Calculated results with some random noise added

approximate HSE predicts that C on S's site next to P on S's site in 2H-MoS2 (P63/mmc) (remark: C_S–P_S(-2) has its parts in two layers; C_S–P_S(-3) has its parts in two layers; at or just beyond a band edge in HSE06) has a (2-/3-) thermodynamic transition level below the conduction band edge of -0.1 eV.